Estimates from a network trained on simulations for materials that may not exist (not simulated directly)

With ML-r2SCAN+U, we obtain for triclinic Ca4Fe4Si4Te2O23 in #1 (remark: without LO-TO splitting) a highest zone-center phonon of 973 cm-1.
With ML-r2SCAN, we obtain for tetragonal Sc2Rh5GaB2 in #127 (remark: without LO-TO splitting) a highest zone-center phonon of 550 cm-1.
With ML-r2SCAN, we obtain for monoclinic CuPdSiP3 in #8 (remark: without LO-TO splitting) a highest zone-center phonon of 497 cm-1.
With ML-r2SCAN, we obtain for orthorhombic Mg6Sc3Nb2VN12 in #43 (remark: without LO-TO splitting) a highest zone-center phonon of 764 cm-1.
Calculations on Ga2TiCl8 in C2/c with ML-r2SCAN+U+rVV10 (remark: without LO-TO splitting) yield a highest zone-center phonon of 411 cm-1.
Calculations on monoclinic CsTmP4O12·6H2O in #15 with ML-r2SCAN (remark: without LO-TO splitting) yield a highest zone-center phonon of 3584 cm-1.
Calculations on orthorhombic HfNbVFe2Mo in #63 with ML-r2SCAN (remark: without LO-TO splitting) yield a highest zone-center phonon of 307 cm-1.
With ML-r2SCAN, we obtain for cubic Cs3Re4O4(PO4)3 in #215 (remark: without LO-TO splitting) a highest zone-center phonon of 1113 cm-1.
Calculations on monoclinic BaB2S4 in #14 with ML-r2SCAN+rVV10 (remark: without LO-TO splitting) yield a highest zone-center phonon of 779 cm-1.
Calculations on tetragonal Zr2CoCuSn2 in #115 with ML-r2SCAN+rVV10 (remark: without LO-TO splitting) yield a highest zone-center phonon of 239 cm-1.
With ML-r2SCAN, we obtain for monoclinic La4TiO4Se4 in #12 (remark: without LO-TO splitting) a highest zone-center phonon of 571 cm-1.
With ML-r2SCAN+rVV10, we obtain for orthorhombic AgTaO4 in #74 (remark: without LO-TO splitting) a highest zone-center phonon of 855 cm-1.
With ML-r2SCAN, we obtain for orthorhombic Cu2MnSiSb4 in #31 (remark: without LO-TO splitting) a highest zone-center phonon of 322 cm-1.
With ML-r2SCAN+rVV10, we obtain for C10H8Cl2MnP2 in Pban (remark: without LO-TO splitting) a highest zone-center phonon of 3102 cm-1.
With ML-r2SCAN, we obtain for monoclinic Am4RhO7 in #12 (remark: without LO-TO splitting) a highest zone-center phonon of 551 cm-1.
With ML-r2SCAN+U, we obtain for rhombohedral AlW(PO4)3 in #148 (remark: without LO-TO splitting) a highest zone-center phonon of 1294 cm-1.
With ML-r2SCAN, we obtain for rhombohedral Cr5As2C3 in #166 (remark: without LO-TO splitting) a highest zone-center phonon of 663 cm-1.
With ML-HSE06, we obtain for monoclinic BaZn2TiTaN5 in #9 (remark: without LO-TO splitting) a highest zone-center phonon of 900 cm-1.
With ML-r2SCAN+U, we obtain for orthorhombic Li12ZrV17O34 in #53 (remark: without LO-TO splitting) a highest zone-center phonon of 722 cm-1.
With ML-HSE06, we obtain for orthorhombic CaAl2O4 in #62 (remark: without LO-TO splitting) a highest zone-center phonon of 792 cm-1.
Calculations on monoclinic K4Na2SeO6 in #14 with ML-r2SCAN (remark: without LO-TO splitting) yield a highest zone-center phonon of 655 cm-1.
With ML-r2SCAN, we obtain for cubic La6Sr23P in #225 (remark: without LO-TO splitting) a highest zone-center phonon of 162 cm-1.
With ML-r2SCAN, we obtain for tetragonal Be2PbGeP4 in #82 (remark: without LO-TO splitting) a highest zone-center phonon of 572 cm-1.
With ML-r2SCAN+U, we obtain for monoclinic Cu5O4Cl in #11 (remark: without LO-TO splitting) a highest zone-center phonon of 632 cm-1.
Calculations on monoclinic V3InGa12Se20 in #7 with ML-r2SCANh (remark: without LO-TO splitting) yield a highest zone-center phonon of 320 cm-1.
Calculations on Ca2GaNbO6 in Pmc21 with ML-r2SCAN+U (remark: without LO-TO splitting) yield a highest zone-center phonon of 821 cm-1.
Calculations on monoclinic Sm2OS2 in #14 with ML-r2SCAN (remark: without LO-TO splitting) yield a highest zone-center phonon of 496 cm-1.
Calculations on triclinic HgV2(Bi2O7)2 in #2 with ML-r2SCAN+U (remark: without LO-TO splitting) yield a highest zone-center phonon of 896 cm-1.
Calculations on triclinic Rb6Sc12B12SeClF24 in #2 with ML-r2SCAN (remark: without LO-TO splitting) yield a highest zone-center phonon of 1073 cm-1.
Calculations on tetragonal KCr2S4 in #115 with ML-r2SCAN+rVV10 (remark: without LO-TO splitting) yield a highest zone-center phonon of 391 cm-1.
Calculations on Ba5(BiO3)3F in Pnma with ML-r2SCAN (remark: without LO-TO splitting) yield a highest zone-center phonon of 660 cm-1.
With ML-r2SCAN+rVV10, we obtain for Zr2OS3 in Pmn21 (remark: without LO-TO splitting) a highest zone-center phonon of 536 cm-1.